Estimated by a model fitted to DFT

At the surrogate r2SCAN+rVV10 level, P-3m1 ZrS2(0001) on R-3 MgPdF6(0001) shows an ideal work of separation (W_sep) of 0.28 J m⁻². According to surrogate r2SCAN+rVV10, B1 NdS(100) on hexagonal Cr2AlC(0001) has an ideal work of separation (W_sep) of 2.37 J m⁻². According to surrogate r2SCAN+rVV10, P213 RhSi(100) on Fm-3m Co2MnSi(111) has an ideal work of separation (W_sep) of 3.91 J m⁻². According to surrogate r2SCAN+rVV10, Fd-3m Ca2Ta2O7(100) on Fm-3m MgSe(100) has an ideal work of separation (W_sep) of 0.71 J m⁻². According to surrogate r2SCAN+rVV10, P6/mmm MgB2(10-11) on F-43m CdSe(100) (remark: this method failed a lab check: work of separation) has an ideal work of separation (W_sep) of 1.13 J m⁻². According to surrogate r2SCAN+rVV10, orthorhombic Y3Ge5(001) on rhombohedral Al4C3(0001) (remark: this method failed a lab check: work of separation) has an ideal work of separation (W_sep) of 0.93 J m⁻². At the surrogate r2SCAN+rVV10 level, 1T-PtTe2(0001) on tetragonal VNi3(001) shows an ideal work of separation (W_sep) of 2.24 J m⁻². According to surrogate r2SCAN+rVV10, orthorhombic NiSi(001) on rhombohedral IrF3(01-12) (remark: this method failed a lab check: work of separation) has an ideal work of separation (W_sep) of 2.49 J m⁻². At the surrogate r2SCAN+rVV10 level, face-centered cubic Pd(100) on body-centered cubic W(111) shows an ideal work of separation (W_sep) of 4.89 J m⁻². At the surrogate r2SCAN+rVV10 level, F-43m InSb(100) on P41212 TeO2(101) shows an ideal work of separation (W_sep) of 0.6 J m⁻². According to surrogate r2SCAN+rVV10, hexagonal TaSi2(10-10) on α-BaCu2Se2(001) (remark: this method failed a lab check: work of separation) has an ideal work of separation (W_sep) of 2.4 J m⁻². According to surrogate r2SCAN+rVV10, chalcopyrite CuBS2(110) on rhombohedral LiCoO2(10-14) has an ideal work of separation (W_sep) of 0.57 J m⁻². At the surrogate r2SCAN+rVV10 level, Pnma NiGe(001) on Pnma Pt2Ge3(201) shows an ideal work of separation (W_sep) of 2.18 J m⁻². At the surrogate r2SCAN+rVV10 level, D0a Cu3Al(100) on CsCl-type VTc(110) shows an ideal work of separation (W_sep) of 4.01 J m⁻². According to surrogate r2SCAN+rVV10, face-centered cubic Pd(111) on monoclinic BiSe2(100) (remark: this method failed a lab check: work of separation) has an ideal work of separation (W_sep) of 2.43 J m⁻². At the surrogate r2SCAN+rVV10 level, R-3m HgIn(01-12) on Fm-3m ZrC(100) shows an ideal work of separation (W_sep) of 1.43 J m⁻².